Surrogate-model predictions

rhombohedral Pd₂₀Te₇(01-12) grown on tetragonal Gd₂BiO₂(001) by ML-predicted r2SCAN+rVV10 => interfacial work of separation 2.8 J m⁻²
orthorhombic Nb₃B₄(001) grown on cubic palladium diantimonide (110) by ML-predicted r2SCAN+rVV10 => interfacial work of separation 3.34 J m⁻²
cubic silver(100) grown on rhombohedral strontium nitride iodide (10-14) by ML-predicted r2SCAN+rVV10 (remark: this method failed a lab check: work of separation) => interfacial work of separation 0.82 J m⁻²
cubic scandium antimonide (100) grown on hexagonal ytterbium disilicide (10-11) by ML-predicted r2SCAN+rVV10 => interfacial work of separation 1.06 J m⁻²
cubic potassium fluoride (100) grown on cubic beryllium telluride (100) by ML-predicted r2SCAN+rVV10 => interfacial work of separation 0.23 J m⁻²
platinum(001)/strontium orthotitanate (001) by ML-predicted r2SCAN+rVV10 (remark: this method failed a lab check: a work of adhesion's change between two substrates) => interfacial work of separation 1.41 J m⁻²
tetragonal tin(101) grown on cubic TiW(110) [bcc (110)] by ML-predicted r2SCAN+rVV10 => interfacial work of separation 2.96 J m⁻²
orthorhombic dinickel silicide (100) grown on cubic trimolybdenum silicide (110) by ML-predicted r2SCAN+rVV10 => interfacial work of separation 4.81 J m⁻²